Machine-learned estimates follow: all values approximate what the named method would give, and none is a calculation or measurement. Some random noise has been added.

In the case of the 1NN complex of interstitial F with Cu at a site normally held by Ge in SiGe (F-43m), the binding energy (drop in energy from two distant neutral defects to one neutral pair) from estimated HSE06 is 1.3 eV.
Q: What is the estimated HSE06 pair binding strength (energy by which the neutral pair lies below its separate neutral constituents) for the nearest-neighbour pair of one H atom in place of a host Te atom and a single Co interstitial in zinc-blende ZnTe? A: about 2.0 eV.
The entry for an interstitial vanadium atom as a nearest neighbour of one Bi atom in place of a host O atom in ZnO records the estimated HSE06 pair stabilization energy (energy saved by combining two neutral defects into a neutral complex) as 2.1 eV.
With estimated HSE06, the binding energy (neutral pair relative to its separate neutral parts, positive if bound) for hafnon, HfSiO4 containing a single Bi atom replacing O and a single H interstitial as nearest neighbours is about 3.26 eV.
With exchange and correlation described by estimated r2SCAN, the interfacial work of separation for Au(111) on wolframite-type MgWO4(010) with 0.95 ML of S between them (remark: not checked against measurements) is 0.1 J/m².
The table lists the estimated HSE06 neutral-pair binding energy for LaAlO3 (R-3c) containing the Si-on-Al substitution and the Fe interstitial as nearest neighbours as 0.4 eV.
The entry for the AgMg(110)-on-Mg-ended MgB2(0001) (aluminium diboride structure) interface carrying 10.0 atoms of H per square nanometre (remark: this method has passed no lab check, and failed one on pairs that react) records the estimated r2SCAN+rVV10 work of separation after relaxation as 1.17 J/m2.
Applied to a pair of adjacent defects in zinc-blende ZnS comprising the H_i defect and one Ta atom in an interstitial position (remark: all defects neutral), estimated HSE06 gives the defect-defect binding energy as 2.60 eV.
This section concerns the 1NN complex of O on the Se sublattice with Be at a site normally held by Mo in monolayer MoSe2, whose neutral-pair binding energy in estimated HSE06 is about 0.68 eV.
Our estimated HSE06 estimate of the pair binding energy for vanadium substituting for Si directly beside a single Au atom replacing Si in SiGe (F-43m) (remark: all defects neutral) is 1.02 eV.
